## R-3m CaCN2(01-12) on F-43m BN(110)
ML-r2SCAN+rVV10 with HSE06 band edges results
valence offset (film less substrate): 0.1 eV

## Na2Te(111)/La2Si2O7(011) heterojunction
ML-r2SCAN+rVV10 with HSE06 band edges results
valence offset (film less substrate): 2.2 eV

## Ca3SiO(001)/Rb2HgO2(001) heterojunction, coincidence cell 2
ML-r2SCAN+rVV10 with HSE06 band edges results
valence offset (film less substrate): 3.5 eV

## Si3Ge(112) [diamond structure (110)]/MoO3(100) heterojunction
ML-r2SCAN+rVV10 with HSE06 band edges results
valence offset (film less substrate): 2.6 eV

## InI(010)/GaS(0001) heterojunction
ML-r2SCAN+rVV10 with HSE06 band edges results
valence offset (film less substrate): 1.5 eV

## ZnF2(100)/C2ON2(110) (Cmc21) heterojunction
ML-r2SCAN+rVV10 with HSE06 band edges results
valence offset (film less substrate): -2.0 eV

## GeSb2Te4(0001)/SrZn2As2(0001) heterojunction
ML-r2SCAN+rVV10 with HSE06 band edges results
valence offset (film less substrate): -0.3 eV

## I-42d MgGeP2(001) on Fm-3m SnTe(110)
ML-r2SCAN+rVV10 with HSE06 band edges results
valence offset (film less substrate): -1.0 eV

## BaZnOS(010)/Si(100) heterojunction, coincidence cell 4
ML-r2SCAN+rVV10 with HSE06 band edges results
valence offset (film less substrate): -2.1 eV

## Al5C3N(0001)/Ba5Sb4(001) heterojunction
ML-r2SCAN+rVV10 with HSE06 band edges results
valence offset (film less substrate): -1.6 eV

## Fm-3m CdF2(111) on Fm-3m HfO2(111), fit 2
ML-r2SCAN+rVV10 with HSE06 band edges results
valence offset (film less substrate): -2.1 eV

## P-6c2 BaTiSi3O9(11-20) on P-3m1 SrZn2P2(0001)
ML-r2SCAN+rVV10 with HSE06 band edges results
valence offset (film less substrate): -3.8 eV

## hexagonal MoS2(0001)/Cu2ZnSiS4(110) heterojunction
ML-r2SCAN+rVV10 with HSE06 band edges results
valence offset (film less substrate): -0.2 eV

## CsS(010)/ZnPdF6(0001) heterojunction, coincidence cell 2
ML-r2SCAN+rVV10 with HSE06 band edges results
valence offset (film less substrate): 3.2 eV

## SiGe(110)/GaSb(111)A heterojunction
ML-r2SCAN+rVV10 with HSE06 band edges results
valence offset (film less substrate): -0.1 eV

## I-42d ZnGeP2(110) on F-43m TiNiSn(110), fit 2
ML-r2SCAN+rVV10 with HSE06 band edges results
valence offset (film less substrate): -0.2 eV